Machine-learning estimates, not calculations

AlInP2(001) [zincblende (100)]/CaZrO3(010) stack by surrogate r2SCAN+rVV10 -> work of separation 1.29 J/m2